Estimates, from a fitted model

# ML-estimated Debye temperature [kelvin]; ML-estimated formation enthalpy [eV/atom]; ML-estimated bulk modulus [GPa]
cubic Sr$_8$Ga$_{17.9}$Si$_{28.1}$ (Pm$\bar{3}$n) | 363 -0.26 75
Mg$_2$AlW | 373 0.01 90
Al$_2$PtH$_6$ | 391 -0.21 48.5
Sr$_2$V$_3$(AsS)$_2$ | 310 -1.25 71
SrAl$_{0.95}$Ga$_{0.05}$Ge | 255 -0.55 49.5
cubic CrFe$_2$In (Fm$\bar{3}$m) | 331 0.07 126
Gd$_3$Mn$_2$B$_6$ | 489 -0.57 141
Cs$_3$CaCoBr$_7$ | 139 -1.84 15.8